Sr6Ca5Mg5Ti6Mn10O48 (P1); ML-r2SCAN+U; effective mass of electrons 0.96 m₀
MnMg4Se5 (I-4, tetragonal); ML-r2SCAN+rVV10; effective mass of electrons 0.35 m₀
WPuLiK3Cl11 (P-1, triclinic); ML-r2SCAN+U+rVV10; effective mass of electrons 19.9 m₀
Li3InB2O6 (P1, triclinic); ML-r2SCAN meta-GGA; effective mass of electrons 0.64 m₀
ordered SrZn0.5Hg1.5P2 (P2_1, monoclinic); ML-r2SCAN meta-GGA; effective mass of electrons 0.154 m₀
Sr4Te2SeO4 (C2/c); ML-r2SCAN+rVV10; effective mass of electrons 0.48 m₀
Ca2Hf2SiWO11 (P1); ML-HSE06 with spin-orbit coupling where it matters, over all directions; effective mass of electrons 3.7 m₀
C12H8Br2O4Ni (P-1, triclinic); ML-r2SCAN+rVV10; effective mass of electrons 6.4 m₀
Te4Se (P3_121, trigonal); ML-r2SCAN+rVV10; effective mass of electrons 0.210 m₀
Rb2MgPdCl3F3 (C2/m); ML-r2SCAN meta-GGA; effective mass of electrons 4.4 m₀
LiLuF4 (I41/a); ML-r2SCAN meta-GGA; effective mass of electrons 0.62 m₀
Fe3Cu3Te2O16 (Cm, monoclinic); ML-r2SCAN+U; effective mass of electrons 3.1 m₀
ordered Cs1.5Na0.5ThS3 (C2/m, monoclinic); ML-r2SCAN+rVV10; effective mass of electrons 0.74 m₀
ZrNiMgO4 (P1, triclinic); ML-r2SCAN+U; effective mass of electrons 6.2 m₀
AcLaTl2Se4 (P2/m, monoclinic); ML-r2SCAN+rVV10; effective mass of electrons 1.12 m₀
ordered Zn1.5Mg0.5SiO4 (P-3m1, trigonal); ML-r2SCAN meta-GGA; effective mass of electrons 0.40 m₀
P18H14S2O (P-1, triclinic); ML-r2SCAN+rVV10; effective mass of electrons 3.0 m₀
H27C20N8ClO10 (P-1, triclinic); ML-r2SCAN+rVV10; effective mass of electrons 12.2 m₀
Be2B2O5 (Cc); ML-HSE06 with spin-orbit coupling where it matters, over all directions; effective mass of electrons 0.65 m₀
In4Dy2O9 (P-1, triclinic); ML-r2SCAN meta-GGA; effective mass of electrons 0.32 m₀
PuAgRbCl5 (C2/c, monoclinic); ML-r2SCAN+U+rVV10; effective mass of electrons 21.0 m₀
Li2SnBr2Cl2 (C2/m); ML-r2SCAN+rVV10; effective mass of electrons 0.62 m₀
Sb2OBr8 (C2/m, monoclinic); ML-r2SCAN+rVV10; effective mass of electrons 0.55 m₀
Re2Cs3OCl10 (I4/mmm, tetragonal); ML-r2SCAN+rVV10; effective mass of electrons 17.2 m₀
Sr6GeO8 (Fm-3m, cubic); ML-r2SCAN meta-GGA; effective mass of electrons 0.41 m₀
TiSrTeO5 (Pc, monoclinic); ML-r2SCAN meta-GGA; effective mass of electrons 2.06 m₀
Bi2Tl3AsTe6 (C2/m, monoclinic); ML-r2SCAN+rVV10; effective mass of electrons 0.157 m₀
Si2GeH4O4 (I-42d, tetragonal); ML-r2SCAN meta-GGA; effective mass of electrons 1.21 m₀
CeK2RbF8 (I-4m2, tetragonal); ML-r2SCAN meta-GGA; effective mass of electrons 32 m₀
Sn2Ca2BaO7 (P4_2/mnm, tetragonal), carriers: electrons; ML-HSE06 with spin-orbit coupling where it matters, over all directions; effective mass of electrons 0.38 m₀
SnAl3MgN5 (I-4, tetragonal); ML-r2SCAN meta-GGA; effective mass of electrons 0.30 m₀
ordered CuIn0.5Al0.5O2 (P-3m1, trigonal); ML-r2SCAN meta-GGA; effective mass of electrons 0.57 m₀